Approximate values from a learned model for materials that may not exist (not simulated directly).

rock-salt LiF(100)/tetragonal SnO2(101) interface; ML-r2SCAN+rVV10 (remark: this method failed a lab check); work of separation: 0.88 J/m²
L10 MnPt(110)/orthorhombic SrCaSn(100) interface; ML-r2SCAN+rVV10 (remark: this method failed a lab check); work of separation: 1.77 J/m²
TiSi2(111) (Fddd)/B20 PdGa(100) interface; ML-r2SCAN+rVV10 (remark: this method failed a lab check); work of separation: 2.15 J/m²
rhombohedral MnTiO3(01-12)/cubic ZnSe(110) interface; ML-r2SCAN+rVV10 (remark: this method failed a lab check); work of separation: 0.61 J/m²
tetragonal Sr3SiO5(110)/zinc-blende ZnTe(110) interface; ML-r2SCAN+rVV10 (remark: this method failed a lab check); work of separation: 0.75 J/m²
I4/m Ta4N5(001) on P212121 BaGeO3(001); ML-r2SCAN+rVV10 (remark: this method failed a lab check); work of separation: 1.07 J/m²
Zr2Ru(110) (I4/mcm)/bcc W(110) interface, fit 2; ML-r2SCAN+rVV10 (remark: this method failed a lab check); work of separation: 4.62 J/m²
hexagonal Hf5Si3(10-10)/trigonal SrGeTeO6(0001) interface; ML-r2SCAN+rVV10 (remark: this method failed a lab check); work of separation: 3.18 J/m²
rhombohedral PdCoO2(01-12)/cubic TiC(100) interface; ML-r2SCAN+rVV10 (remark: this method failed a lab check); work of separation: 2.10 J/m²
orthorhombic Na2S5(110)/rhombohedral AlF3(11-20) interface; ML-r2SCAN+rVV10 (remark: this method failed a lab check); work of separation: 0.44 J/m²
WC-type MoP(10-10)/orthorhombic TiSi(210) interface; ML-r2SCAN+rVV10 (remark: this method failed a lab check); work of separation: 2.53 J/m²
fcc Ag(110)/cubic LaNi2(111) interface; ML-r2SCAN+rVV10 (remark: this method failed a lab check); work of separation: 2.35 J/m²
cubic BaSnO3(100)/orthorhombic Ag3PSe4(010) interface; ML-r2SCAN+rVV10 (remark: this method failed a lab check); work of separation: 0.62 J/m²
tetragonal YSi2(103)/cubic KZnF3(100) interface; ML-r2SCAN+rVV10 (remark: this method failed a lab check); work of separation: 0.94 J/m²
bcc Cr(110)/cubic Si(110) interface; ML-r2SCAN+rVV10 (remark: this method failed a lab check); work of separation: 4.03 J/m²
rhombohedral Al2O3(0001)/rhombohedral MgTiO3(01-12) interface; ML-r2SCAN+rVV10 (remark: this method failed a lab check); work of separation: 2.33 J/m²
cubic BeSe(110)/hexagonal MoTe2(0001) interface; ML-r2SCAN+rVV10 (remark: this method failed a lab check); work of separation: 0.25 J/m²
orthorhombic CaTiO3(010)/GaSe(0001) (P63/mmc) interface; ML-r2SCAN+rVV10 (remark: this method failed a lab check); work of separation: 0.39 J/m²
I23 Bi12GeO20(100) on I4/mcm Ba3SiO5(001); ML-r2SCAN+rVV10 (remark: this method failed a lab check); work of separation: 1.27 J/m²
rhombohedral RbNdSe2(10-14)/tetragonal CuAlS2(101) interface; ML-r2SCAN+rVV10 (remark: this method failed a lab check); work of separation: 0.59 J/m²
orthorhombic YBO3(100)/antifluorite Na2Te(110) interface; ML-r2SCAN+rVV10 (remark: this method failed a lab check); work of separation: 0.89 J/m²
Fd-3m HfW2(111) on I41/amd Mo2N(001); ML-r2SCAN+rVV10 (remark: this method failed a lab check); work of separation: 4.98 J/m²
fcc Pb(111)/orthorhombic Cd2GeAs4(100) interface; ML-r2SCAN+rVV10 (remark: this method failed a lab check); work of separation: 0.73 J/m²
orthorhombic BaCl2(001)/fcc Cu(100) interface, fit 3; ML-r2SCAN+rVV10 (remark: this method failed a lab check); work of separation: 0.67 J/m²